Neural-network predictions for possibly hypothetical materials (not first-principles results):

At the ML-r²SCAN+rVV10 level, 1L-BiOI in contact with Td-WTe2 shows an ideal work of separation (unrelaxed) of 0.21 J m-2.
According to ML-r²SCAN+rVV10, Ca3Bi2SeS5 (space group P1, No. 1) (at 300 K) has a phonon thermal conductivity of the isotopically pure crystal of 1.92 W m-1 K-1.
According to ML-r²SCAN+D3, non-crystalline gallium-sulfur (10 at.% Ga and 90 at.% S) (remark: a learned potential made the glass) has an energy of formation (E_form) of -0.08 eV per atom.
According to ML-r²SCAN with HSE06 band edges, hydrogen at an interstitial site (H_i) in cuprite (Cu2O) (in the growth that favours it most) (remark: further charges may be stable) has a defect formation enthalpy with the Fermi energy at midgap of 1.65 eV.
At the ML-r²SCAN+rVV10 level, a film of cubic ZnSe(111)A on cubic YN(100) (remark: this method failed a lab check) shows a separation work of 1.10 J m-2.
According to ML-r2SCAN, SrNiRuGe2 (space group I-4m2) has an estimated bandgap of 0.00 eV.
According to ML-r²SCAN+rVV10, Tl3MnSb2Te6 (space group C2/m, No. 12) has an estimated bandgap of 0.00 eV.
At the ML-r²SCAN+U+rVV10 level, CsInBrCl2 (space group P312, No. 149) shows an average electron effective mass of 0.65 m_0.
At the ML-HSE06 level, Ac4PtSe3 (space group Cmmm, No. 65) shows an estimated bandgap of 0.00 eV.
At the ML-r²SCAN+rVV10 with HSE06 band edges level, the interface between Ag(111) and SnO2(110) (rutile type) shows a ΦBn of -0.28 eV.
According to ML-r2SCAN, Sc3MnAu8 (space group P3m1) has a ħω_p of 3.27 eV.
At the ML-r2SCAN level, Ca3HgPd6Pt4 (space group C2/m) shows a G-modulus of 45.7 GPa.
According to ML-HSE06, Sb4V2O11 (space group P1) has an estimated bandgap of 2.84 eV.
According to ML-r²SCAN+rVV10 with HSE06 band edges, the AlB2-type ThNi2(10-10)/orthorhombic YF3(010) interface (remark: this method failed a lab check) has a ΦBn of 3.35 eV.
According to ML-HSE06, cubic antiperovskite Ca3PN has a high-frequency dielectric constant of 7.00.
At the ML-r²SCAN+rVV10 level, non-crystalline Se0.68Ag0.18Ga0.14 (remark: a learned potential made the glass) shows a density of 5.44 g cm⁻³.
At the ML-r2SCAN level, AuZnHg (space group I4mm, No. 107) shows an estimated bandgap of 0.00 eV.
According to ML-r²SCAN+rVV10, TiAl(101) on BaF2(111) (fluorite structure) (remark: this method failed a lab check) has an ideal work of separation (W_sep) of 0.67 J m-2.
According to ML-r²SCAN+rVV10, a (110)-oriented surface of NiTaVO6 (space group Pmc2_1, No. 26) has an ionization potential of 7.50 eV.
According to ML-r²SCAN with HSE06 band edges, TiN on GaN(10-10) (remark: this method failed a lab check) has a ΦBn of 0.68 eV.
According to ML-r²SCAN+rVV10, Li2Ca5Zn3BiP5 (space group Pmm2, No. 25) has an average electron effective mass of 0.36 m_0.
According to ML-HSE06, a missing copper atom (v_Cu) in Sc3CuSiSe7 (space group P6_3, No. 173) (remark: further charges may be stable) has a (-/0) thermodynamic transition level above the valence band edge of 0.11 eV.
According to ML-r²SCAN+rVV10, non-crystalline Te0.55Sb0.24Hf0.21 (remark: a learned potential made the glass) has a density of 6.91 g cm⁻³.
According to ML-r²SCAN+rVV10, a film of cubic ScPd3(110) on trigonal Sm2O2Se(01-11) (remark: this method failed a lab check) has a separation work of 1.58 J m-2.
According to ML-r2SCAN, a (001)-oriented surface of YPt5S (space group P4/mmm, No. 123) has a work function of 5.58 eV.
According to ML-r²SCAN+rVV10 with HSE06 band edges, Al on Mg's site in Sr2MgBiSb (space group Cmc21) (remark: further charges may be stable) has a (0/+) thermodynamic transition level above the valence band edge of 1.17 eV.
According to ML-r²SCAN with HSE06 band edges, Co on S's site in BaSO4 (space group I41/a) (in the growth that favours it most) (remark: further charges may be stable) has a defect formation enthalpy with the Fermi energy at midgap of 0.82 eV.
At the ML-HSE06 level, Tl2SrSnGe2Te6 (space group P-31c, No. 163) shows an estimated bandgap of 0.74 eV.
At the ML-HSE06 with spin–orbit coupling level, the interface of In0.75Al0.1875Ga0.0625As with InGaSb (18.75% In), (110) orientation, at the in-plane lattice constant of GaSb (remark: this method failed a lab check) shows a conduction band offset (second layer relative to the first layer) of 0.75 eV.
At the ML-RPBE level, a (0001)-oriented surface of NbMn3 (space group P-6m2, No. 187) shows an Ead of H using RPBE of -0.68 eV.
At the ML-r2SCAN level, Ca2TaN3 (space group C2/c, No. 15) (remark: without LO-TO splitting) shows a top zone-centre optical mode of 884 cm^-1.
At the ML-r²SCAN+rVV10 level, KRb3H4 (space group I4/mmm) shows an estimated bandgap of 3.16 eV.